A fitted model's guesses for real and hypothetical materials (not calculations).

We ran ML-DD-RSH-CAM on nitrogen incorporated on the oxygen sublattice ($\mathrm{N_{O}}$) in La$_{2}$MgTiO$_{6}$ (P2$_{1}$/c, #14) (remark: further charges may be stable) and found that its transition level ε(0/−) measured from the VBM is 2.63 eV.

We ran ML-r²SCAN+rVV10 with HSE06 band edges on a missing zinc atom ($\mathrm{v_{Zn}}$) in Cu$_{2}$ZnGeTe$_{2}$Se$_{2}$ (C2, #5) (remark: further charges may be stable) and found that its transition level ε(0/−) measured from the VBM is 0.02 eV.

When Al on Mg's site in Sr3Mg2Cu2As4 (P-3m1) is calculated with ML-HSE06 hybrid DFT (remark: further charges may be stable), the transition level ε(0/−) measured from the VBM is 1.00 eV.

We ran ML-r²SCAN+rVV10 with HSE06 band edges on indium incorporated on the mercury sublattice ($\mathrm{In_{Hg}}$) in AgHg$_{2}$AlTe$_{4}$ (I$\bar{4}$2m, #121) (remark: further charges may be stable) and found that its transition level ε(0/−) measured from the VBM is 1.11 eV.

When nickel incorporated on the bismuth sublattice ($\mathrm{Ni_{Bi}}$) in K$_{3}$BiSe$_{4}$ (Pnma, #62) is calculated with ML-r²SCAN with HSE06 band edges (remark: further charges may be stable), the transition level ε(0/−) measured from the VBM is 1.19 eV.

We ran ML-DD-RSH-CAM on niobium incorporated on the hafnium sublattice ($\mathrm{Nb_{Hf}}$) in Hf$_{3}$GeO$_{8}$ (I$\bar{4}$2m, #121) (remark: further charges may be stable) and found that its transition level ε(0/−) measured from the VBM is 5.09 eV.

When C on As's site in Ca3Ge2As4 (P21/c) is calculated with ML-r²SCAN with HSE06 band edges (remark: further charges may be stable), the transition level ε(0/−) measured from the VBM is 0.01 eV.

When Ga vacancy in Al3GaFe6P3N15 (P21/m) is calculated with ML-HSE06 hybrid DFT (remark: further charges may be stable), the transition level ε(0/−) measured from the VBM is 0.62 eV.

When lithium incorporated on the magnesium sublattice ($\mathrm{Li_{Mg}}$) in MgGeO$_{3}$ (C2/c, #15) is calculated with ML-r²SCAN with HSE06 band edges (remark: further charges may be stable), the transition level ε(0/−) measured from the VBM is 1.48 eV.

When Se vacancy in Ga7Se10 (R32) is calculated with ML-HSE06 hybrid DFT (remark: further charges may be stable), the transition level ε(0/−) measured from the VBM is 1.60 eV.

When gallium incorporated on the tin sublattice ($\mathrm{Ga_{Sn}}$) in SnV$_{2}$O$_{7}$ (P6$_{3}$/m, #176) is calculated with ML-r²SCAN with HSE06 band edges (remark: further charges may be stable), the transition level ε(0/−) measured from the VBM is 1.32 eV.

When carbon incorporated on the phosphorus sublattice ($\mathrm{C_{P}}$) in ZnSnP$_{2}$ (P$\bar{4}$m2, #115) is calculated with ML-HSE06 hybrid DFT (remark: further charges may be stable), the transition level ε(0/−) measured from the VBM is 0.02 eV.